These calculated values have been blurred a little, so none is exact.

In approximate DFT-HSE06, the band offset shift (In0.25Ga0.75N − GaN) associated with Sc replacing Ga or In at the interface of In0.25Ga0.75N grown on GaN(0001) (2.85×10¹⁴ cm⁻²) (remark: a nearly equal site gives another shift) is 0.1 eV.
For a system consisting of the In0.125Ga0.875As0.0625Sb0.9375/GaSb heterojunction, coherently strained to (110)-oriented GaSb, the approximate HSE06+SOC conduction band offset ΔE_c (positive if lower in the first layer) is 0.28 eV.
If approximate DFT-r2SCAN is used for Br_i at the Si/Si0.75Ge0.25(001) heterointerface (1.66×10¹⁴ cm⁻²) (remark: the alloy is an ordered stand-in), the resulting energy difference, interfacial interstitial minus principal interface site is 0.0 eV.
For R-3m Ge4As2Te7(0001) on Fm-3m SrF2(111), the conduction band offset ΔE_c (positive if lower in the substrate) at the approximate r²SCAN+rVV10 with HSE06 band edges level of theory is -4.15 eV.
If approximate r²SCAN+rVV10 with HSE06 band edges is used for HfNBr/GaGeTe bilayer, the resulting conduction band offset ΔE_c (positive if lower in the bottom layer) is -0.33 eV.
What does approximate r²SCAN+rVV10 give for the ideal work of separation of the In(101)/MoB(112) interface? 1.90 J m⁻².
With approximate r²SCAN (Ansatz, on a learned potential's structure, grain ang: 18, mesh ang: 32, relaxed ang: 12), the average segregation energy per defect for a Σ13(510) molybdenum grain boundary containing one vacancy at the spacious site and another at the compressed site is -3.27 eV.
Density functional theory with approximate DFT-r2SCAN puts the migration barrier for 3D percolation for S migration by the interstitial mechanism in AlN (P63mc, wurtzite, charge 0) at about 1.40 eV.
Result for the β-Al0.75In0.5Ga0.75O3/β-(AlxGa1−x)2O3 (x = 0.375) heterojunction, coherently strained to (010)-oriented β-Ga2O3, approximate dielectric-dependent hybrid+SOC level, conduction band offset ΔE_c (positive if lower in the first layer): 0.69 eV.
For Ta_i migration in disilicon dinitride oxide (Cmc2_1, no. 36, orthorhombic, q = +2, unpaired electrons: 3), the E_mig along [0 0 1] at the approximate DFT-r2SCAN level of theory is about 1.34 eV.
The entry for InSe/MoO3 bilayer (remark: unreliable, as it has next to no gap) records the approximate r²SCAN+rVV10 with HSE06 band edges conduction band offset ΔE_c (positive if lower in the bottom layer) as about 1.9 eV.
For reference, the approximate DFT-r2SCAN Gibbs energy of GB segregation for lanthanum in titanium at 900 K is -0.21 eV.
The table lists the approximate HSE06+SOC valence band offset ΔE_v (positive if lower in the second layer) for the Si1−xGex (x = 0.03125)/Si1−xGex (x = 0.59375) heterojunction, coherently strained to (001)-oriented Si as -0.71 eV.
